# Values estimated by a neural network for materials that may not exist

Calculations on Ca₂Co₃As₃Pd₃ in Fmmm with ML-r2SCAN meta-GGA yield an optical absorption per unit volume of a small spherical particle in water between 400 and 700 nm of 18.6 μm²/μm³.
Calculations on Sc₄GeN₂Bi in P6̄m2 with ML-r2SCAN meta-GGA yield an optical absorption per unit volume of a small spherical particle in water between 400 and 700 nm of 21.6 μm²/μm³.